Li3PdCu3 (P63/m), (0001) surface
functional: ML-r2SCAN
work function Φ: 3.52 eV

P6/mmm LaZn5(10-10) on P63cm YInO3(11-20)
functional: ML-r²SCAN+rVV10 with HSE06 band edges
remark: this method failed a lab check
n-type SBH: 0.06 eV

amorphous Si0.47Sc0.25Al0.21Y0.07O1.44N0.2
functional: an ML model of a learned potential
ρ: 3.05 g cm⁻³

IrPt3 (#166)
functional: ML-r2SCAN
ω_p: 7.46 eV